Surrogate-model predictions

We ran ML-estimated DFT-HSE06 on the In(i)-Re(In) complex in bixbyite In2O3 (Ia-3, cubic) and found that its E_bind for neutral defects (positive means attraction) is 1.09 eV.

When the F(As)-F(As) complex in GaAs is calculated with estimated DFT-HSE06, the E_bind for (F(As)–F(As))× formed from F(As)× + F(As)× (positive means attraction) is 1.38 eV.

When diffusion of the Re(Si)-Vac(Si) complex in 4H-SiC (q=-1) is calculated with ML-estimated DFT-r2SCAN, the migration barrier is 4.03 eV.

When Bi interstitial migration in hexagonal BN (q=-1) is calculated with estimated DFT-HSE06, the migration barrier is 0.34 eV.

When Li on Hf's site next to Mg on Hf's site in monoclinic HfO2 (P21/c) is calculated with ML-estimated DFT-HSE06 (remark: shallow levels aren't counted), the acceptor ionization energy (0/−) is 1.05 eV.

We ran ML-predicted DFT-r2SCAN on Mn interstitial migration in corundum Al2O3 (q=0) and found that its migration barrier is 2.02 eV.

When Hf on Zr's site next to Lu on Zr's site in monoclinic ZrO2 (P21/c) is calculated with ML-predicted DFT-HSE06, the E_bind for neutral defects (positive means attraction) is 0 eV.

When the Vac(Zr)-Na(Hf) complex in HfZrO4 (Pc, monoclinic) (an ordered alloy) is calculated with ML-DFT-HSE06 (remark: shallow levels aren't counted), the acceptor ionization energy (0/−) is 1.05 eV.

When Br migration by the interstitial mechanism in AlAs (F-43m) (zinc-blende, charge +1) is calculated with ML-estimated DFT-r2SCAN, the migration barrier is 1.3 eV.

We ran estimated DFT-HSE06 on the N(i)-Cr(i) complex in Si (remark: shallow levels aren't counted) and found that its (+/0) defect level above the top of the valence band is 0.42 eV.

We ran surrogate DFT-HSE06 on the Cu(i)-Vac(Si) complex in α-quartz SiO2 and found that its E_bind for (Vac(Si)–Cu(i))′ formed from Vac(Si)′′ + Cu(i)• (positive means attraction) is 5.23 eV.

When the Zn(In)-Sc(In) complex in InP is calculated with ML-predicted DFT-HSE06, the E_bind for p-type limit, E_F = E_v (positive means attraction) is -0.01 eV.